Rough figures, taken from calculations and perturbed at random.

As for diffusion of Au-site Ru via Au vacancies in gold (Au) (No. 225, fcc), the 3D migration barrier with approximate r2SCAN meta-GGA comes out at about 1.25 eV.
With exchange and correlation described by approximate r2SCAN meta-GGA, the 3D migration barrier for diffusion of In-site Fe via In vacancies in diindium trioxide (In$_{2}$O$_{3}$) (No. 206, bixbyite, triply negative, unpaired electrons: 5) is about 1.7 eV.
For the migration barrier along [0 0 1] of B diffusing interstitially in trisilicon tetranitride (Si$_{3}$N$_{4}$) (No. 176, β-phase, singly positive), approximate r2SCAN meta-GGA yields about 1.06 eV.
In the case of Hf diffusing interstitially in tin(IV) oxide (SnO$_{2}$) (No. 136, rutile, net charge +4), the migration barrier along [0 0 1] from approximate HSE06 hybrid DFT is 1.28 eV.
The approximate r2SCAN meta-GGA 3D migration barrier for B migration by the interstitial mechanism in SrTiO3 (I4/mcm, tetragonal, charge +3) is 1.7 eV.
Here the barrier to migration along the (0 0 1) plane for K diffusing interstitially in aluminum(III) oxide (Al$_{2}$O$_{3}$) (No. 167, corundum, singly positive) is given by approximate r2SCAN meta-GGA as 2.62 eV.
Note that the approximate r2SCAN meta-GGA migration barrier along [0 0 1] for Ag migration by the interstitial mechanism in HfSiO4 (I41/amd, zircon-type, charge +1) is 0.4 eV.
In the approximate r2SCAN meta-GGA description of N diffusing interstitially in carborundum (SiC) (No. 216, 3C, net charge 0, unpaired electrons: 1), the 3D migration barrier is 1.97 eV.
For Sn diffusing interstitially in lanthanum sesquioxide (La$_{2}$O$_{3}$) (No. 164, hexagonal, net charge 0), we find the approximate HSE06 hybrid DFT barrier to migration along the (0 0 1) plane to be about 0.60 eV.
